# Neural-network predictions for materials that may not exist (not first-principles results)

Ti (10-11)/HfS2 monolayer was studied in ML-r2SCAN+rVV10, where its unrelaxed work of separation W_sep equals 3.3 J/m2. Within ML-r2SCAN+rVV10, Ta (110)/GeS monolayer is found to have an unrelaxed work of separation W_sep of 5.1 J/m2. Within ML-r2SCAN+rVV10, monolayer BiOCl on Tl(10-10) is found to have an unrelaxed work of separation W_sep of 0.3 J/m2. Tl (0001)/HfS2 monolayer was studied in ML-r2SCAN+rVV10, where its unrelaxed work of separation W_sep equals 0.6 J/m2. TiSe2/WSe2 monolayer was studied in ML-r2SCAN+rVV10, where its unrelaxed work of separation W_sep equals 0.3 J/m2. Within ML-r2SCAN+rVV10, NiSi2 (111)/α-In2Se3 monolayer (tetrahedral In down) is found to have an unrelaxed work of separation W_sep of 0.3 J/m2. NiAl (110)/BiOCl monolayer was studied in ML-r2SCAN+rVV10, where its unrelaxed work of separation W_sep equals 0.3 J/m2. Within ML-r2SCAN+rVV10, Ag (100)/PtS2 monolayer is found to have an unrelaxed work of separation W_sep of 0.9 J/m2. Within ML-r2SCAN+rVV10, ZrSiTe/Sb2Te3 monolayer is found to have an unrelaxed work of separation W_sep of 0.3 J/m2. Within ML-r2SCAN+rVV10, Rh (111)/SnSe2 monolayer is found to have an unrelaxed work of separation W_sep of 3.3 J/m2. HfTe2/MoTe2 monolayer was studied in ML-r2SCAN+rVV10, where its unrelaxed work of separation W_sep equals 0.3 J/m2. Within ML-r2SCAN+rVV10, Nb2CS2/SnSe2 monolayer is found to have an unrelaxed work of separation W_sep of 0.3 J/m2. Within ML-r2SCAN+rVV10, Rh (111)/MoSi2N4 monolayer is found to have an unrelaxed work of separation W_sep of 0.5 J/m2. Nb (110)/MoS2 monolayer was studied in ML-r2SCAN+rVV10, where its unrelaxed work of separation W_sep equals 2.3 J/m2. monolayer PdS2 on TiC(100) was studied in ML-r2SCAN+rVV10, where its unrelaxed work of separation W_sep equals 0.6 J/m2. monolayer TiS3 on Pb(100) was studied in ML-r2SCAN+rVV10, where its unrelaxed work of separation W_sep equals 0.4 J/m2.